Calculated results with some random noise added

When one Li atom in place of a host Ga atom with interstitial H as its nearest neighbour in β-Ga2O3 is calculated with approximate HSE06, the +1/0 level relative to the VBM is 0.7 eV.
When the nearest-neighbour configuration of Y on the Hf sublattice and Ta on the Hf sublattice in polar orthorhombic HfO2 is calculated with approximate HSE06, the complex binding energy with E_F at mid-gap is 0.26 eV.
We ran approximate r2SCAN on the As interstitial in charge state +1 in SiC (F-43m) (3C, unpaired electrons: 2) (remark: If the spin changes on the way, to 0 unpaired electrons, the barrier in r2SCAN could be as low as 3.18 eV; If the spin changes on the way, to 0 unpaired electrons, the barrier in HSE06 could be as low as 3.10 eV) and found that its migration barrier (in all three dimensions) is 3.29 eV.
We ran approximate HSE06 on the C_O-Ti_Hf pair in Hf0.5Zr0.5O2 in hafnia's polar orthorhombic form, with Hf and Zr in alternate (001) planes (remark: some electrons of C_O–Ti_Hf(-3) may be the host's own) and found that its fixed-charge binding energy (q = -3) is -0.42 eV.